Within ML-r²SCAN, the (001) surface plane of Sn7W8TcO32 (#5) is found to have an ionization energy of 5.09 eV.